Estimated by a model fitted to DFT

| Formula | Method | Remark | Work of separation [J/m²] |
|---|---|---|---|
| Mo (110) grown on TaN (10-11) (P-62m) | ML-estimated r2SCAN+rVV10 | - | 4.1 |
| Li3Sb (110) grown on MgSe (100) | ML-estimated r2SCAN+rVV10 | - | 0.5 |
| SmRh (100) grown on ThGe (100) | ML-estimated r2SCAN+rVV10 | - | 3.3 |
| Fm-3m Cu(111) on Fm-3m Cs2GeF6(111) | ML-estimated r2SCAN+rVV10 | this method failed a lab check: work of separation | 0.2 |
| I-4 BPO4(100) on Pnma BiF3(010) | ML-estimated r2SCAN+rVV10 | - | 0.9 |
| RbLaO2 (10-14) grown on cubic ZrO2 (110) | ML-estimated r2SCAN+rVV10 | - | 1.6 |
| Im-3m Na(110) on P21/c ZrO2(111) | ML-estimated r2SCAN+rVV10 | this method failed a lab check: work of separation | 0.7 |
| Fm-3m Au(110) on Cmcm Nb2B3(111) | ML-estimated r2SCAN+rVV10 | - | 2.9 |
| Li(110) on TiC(001) (rock salt structure) | ML-estimated r2SCAN+rVV10 | this method has passed no lab check, and failed one on pairs that react | 1.8 |
| P63/mmc Mg(10-10) on I4/mmm WSi2(101) | ML-estimated r2SCAN+rVV10 | - | 2 |
| ThTe (110) grown on VN (100) | ML-estimated r2SCAN+rVV10 | - | 1.8 |
| Na (110) in contact with KBr (001) (rock salt type) | ML-estimated r2SCAN+rVV10 | this method failed a lab check: a work of adhesion's change between two substrates | 0.2 |
| Fm-3m NaCl(100) on Fdd2 PtF4(100) | ML-estimated r2SCAN+rVV10 | - | 0.9 |
| Rh (100) grown on NaBr (100) | ML-estimated r2SCAN+rVV10 | this method failed a lab check: work of separation | 0.7 |
| monoclinic MoO2 (010) grown on GaF3 (0001) | ML-estimated r2SCAN+rVV10 | this method failed a lab check: work of separation | 1.6 |
| Ir (111) in contact with GeO2 (110) (rutile structure) | ML-estimated r2SCAN+rVV10 | this method failed a lab check: a work of adhesion's change between two substrates | 1.3 |